Calculated results with some random noise added

{"formula": "monoclinic HfO2", "case": "S on O's site next to W on Hf's site", "xc": "approximate HSE06", "remark": "a level of S_O–W_Hf may be missing", "transition level above valence band (+2/+1) [eV]": 2.91}